Machine-learning estimates, not calculations

crystal & space group & system & method & remark & result \\
\hline
wurtzite GaN & P63mc & P on N's site next to interstitial Mn & ML-estimated HSE06 & - & association energy for (P$_\text{N}$-Mn$_\text{i}$)[3+] from P$_\text{N}$[0] + Mn$_\text{i}$[3+] (isolated defects minus complex) 0.46 eV \\
monoclinic HfO$_2$ & P2$_1$/c & Nb dopant on a Hf site neighboring a vanadium interstitial defect & estimated HSE06 & - & association energy for (Nb$_\text{Hf}$-vanadium$_\text{i}$)[−] from Nb$_\text{Hf}$[−] + vanadium$_\text{i}$[0] (isolated defects minus complex) 0.63 eV \\
β-Ga$_2$O$_3$ & - & Zn dopant on a Ga site neighboring a vanadium interstitial defect & estimated HSE06 & shallow levels aren't counted & (+/0) CTL above the VBM 3.65 eV \\
CuAu-I ordered In$_{0.5}$Ga$_{0.5}$As & P-4m2 & (Fe$_\text{In}$–Nb$_\text{Ga}$) defect complex, ordered alloy phase & ML-estimated HSE06 & shallow levels aren't counted & (+/−) CTL above the VBM 0.58 eV \\
2H-WSe$_2$ & P6$_3$/mmc & (La$_\text{W}$–N$_\text{Se}$) defect complex & ML-estimated HSE06 & - & association energy for (La$_\text{W}$-N$_\text{Se}$)[0] from La$_\text{W}$[0] + N$_\text{Se}$[0] (isolated defects minus complex) 0.96 eV \\
rutile TiO$_2$ & - & (F$_\text{O}$–Sn$_\text{Ti}$) defect complex & estimated HSE06 & - & association energy for (F$_\text{O}$-Sn$_\text{Ti}$)[0] from F$_\text{O}$[0] + Sn$_\text{Ti}$[0] (isolated defects minus complex) -0.01 eV \\
cubic diamond (C) & - & (Cl$_\text{C}$–Ge$_\text{C}$) defect complex & ML-predicted HSE06 & - & association energy for E$_F$ at the VBM (isolated defects minus complex) -0.06 eV \\
ZrSiO$_4$ & I4$_1$/amd & (N$_\text{O}$–Ti$_\text{Zr}$) defect complex & ML-predicted HSE06 & shallow levels aren't counted & (0/−) CTL above the VBM 2.37 eV \\
wurtzite BeO & - & (B$_\text{Be}$–B$_\text{Be}$) defect complex & surrogate HSE06 & shallow levels aren't counted & (3−/4−) CTL above the VBM 8.9 eV \\
ordered Hf$_{0.5}$Zr$_{0.5}$O$_2$ & Pc & (S$_\text{O}$–W$_\text{Hf}$) defect complex, ordered alloy phase & ML-predicted HSE06 & shallow levels aren't counted & (2−/3−) CTL above the VBM 4.91 eV \\
cubic ZnTe & - & (W$_\text{Zn}$–K$_\text{i}$) defect complex & ML-HSE06 & - & association energy for (W$_\text{Zn}$-K$_\text{i}$)[+] from W$_\text{Zn}$[0] + K$_\text{i}$[+] (isolated defects minus complex) 0.21 eV \\
wurtzite AlN & - & (As$_\text{N}$–Zr$_\text{Al}$) defect complex & ML-estimated HSE06 & - & association energy for (As$_\text{N}$-Zr$_\text{Al}$)[−] from As$_\text{N}$[0] + Zr$_\text{Al}$[−] (isolated defects minus complex) 0.69 eV \\